Machine-learning estimates, not calculations

{"compound": "4H-SiC", "system": "Al replacing a Si atom next to a Mn interstitial", "method": "ML-estimated HSE06", "pair binding energy at total charge 0 [eV]": 0.88}
{"compound": "alpha-Al2O3", "system": "C on the Al site next to W replacing an Al atom", "method": "estimated HSE06", "binding energy of the neutral pair [eV]": 2.49}